Estimates, from a fitted model

For each compound: ML-estimated thermal conductivity [W m⁻¹ K⁻¹]; ML-estimated Debye temperature [K]
Tl$_3$AsSe$_4$ is 0.340 112
Na4SO5 is 2.38 440
LiHoS$_2$ is 2.87 312
AlIn$_4$PSb$_4$ is 2.79 227
Pb$_{0.68}$Ge$_{0.32}$S is 0.57 193
Cd$_2$SnSiAs$_4$ is 3.14 246
TiBiSCl$_2$ is 0.92 185
CsK$_2$I$_3$ is 1.17 115
Cd3Pt2S7 is 2.78 223
RbNa$_2$F$_3$ is 3.22 359
EuBe2B3C2O12 is 5.9 532
KSrSb is 1.45 201
GaAs$_{0.94}$Sb$_{0.06}$ is 17.4 338